Sc8Nb3C9 (space group P-42m)
functional: ML-r²SCAN
shear modulus: 120 GPa